Please note that all values here are machine-learned estimates of the indicated method's results, not actual calculations or measurements. Some random noise has been added.

The ML-predicted r²SCAN functional places the segregation energy (dopant energy at the best interface site minus that inside the semiconductor) for an extra zinc atom between lattice sites at the interface between ZrAg and Si(001) (remark: an idealized interface) at -3.0 eV.
At the ML-predicted HSE06 level, the pair binding energy (neutral defects, positive = bound) for iron on the aluminum site complexed with an interstitial gold atom in zinc-blende AlAs (No. 216) is 1.4 eV.
This section concerns the dopant-decorated vacancy In3GeV in silicon (Si) (remark: all defects neutral), whose overall binding energy in ML-predicted HSE06 is about 5.9 eV.
Estimated binding energy Eb for neutral pair from neutral constituents (energy cost of separating the pair) for S on Si's site next to interstitial Na in diamond cubic Si (Fd-3m) (ML-predicted HSE06): 0.74 eV.
In this work, the complex binding energy (positive means attraction) for neutral pair from neutral constituents for Sr on Ge's site next to interstitial Zr in alpha-quartz GeO2 (P3121) at the ML-predicted HSE06 level is 8.2 eV.
The short answer is that the ML-predicted HSE06 binding energy (positive if they attract) (between neutral defects) for the tellurium-molybdenum pair (Te_Si–Mo_i) in Si-I is about 0.6 eV.
Using ML-predicted r²SCAN, we find that the bulk-to-interface segregation energy for a-Al0.8Y0.2O1.5 on Ge(001) with one niobium atom in an interstitial position at the interface (remark: an idealized interface; a learned potential made the glass) is -2.8 eV.
At the ML-predicted HSE06 level, the total binding energy (neutral cluster relative to all its separate neutral parts, positive if bound) for a dopant-vacancy complex of composition SiP3V in diamond-cubic Ge (Fd-3m) is 3.91 eV.
ML-predicted r²SCAN segregation energy per dopant atom for a single zinc interstitial at the plane of contact between RhGa (relaxed from COD 1540930) and Si(111) (remark: an idealized interface): about -2.7 eV.
